Ti11Si5 in Amm2, (1 2 2) face | ML-r²SCAN | DFT-r2SCAN adsorption energy of atomic hydrogen -1.48 eV
ZnS4 in P4/mcc, (100) surface | ML-RPBE | RPBE adsorption energy of H 0.49 eV
Ac10N9H in P4/m, (1 1 1) face | ML-RPBE | RPBE adsorption energy of C 2.69 eV
Ag5PtY6 in Cmmm, (0 0 1) face | ML-r²SCAN | DFT-r2SCAN adsorption energy of atomic nitrogen -2.21 eV
RuSeO4 in Cmcm, (001) surface | ML-r²SCAN | DFT-r2SCAN adsorption energy of atomic carbon 3.43 eV
CuCaNaSi in Pmn21, (2 1 0) face | ML-RPBE | RPBE adsorption energy of N -0.27 eV
RuNi2Hf3 in P4/mmm, (1 0 4) face | ML-RPBE | RPBE adsorption energy of H -0.75 eV
TiAg in P4/mmm, (110) surface | ML-r²SCAN | r²SCAN adsorption energy of CO -2.69 eV
GaPd2Lu in Fm-3m, (1 1 0) face | ML-RPBE | RPBE adsorption energy of C 2.86 eV
HfMn2N in P4/nmm, (001) surface | ML-BEEF-vdW, on RPBE's structures | E_ads(H) from BEEF-vdW 0.08 eV
AlIn3P4S16 in I-4, (101) surface | an ML model of the study of adsorption in HSE06+D4 (starting from r2SCAN+rVV10's structures) | E_ads of CO (HSE06+D4) -0.48 eV
TiZr2N in Immm, (1 0 3) face | an ML model of the study of adsorption in HSE06+D4 (starting from r2SCAN+rVV10's structures) | E_ads(H) from HSE06+D4 -1.16 eV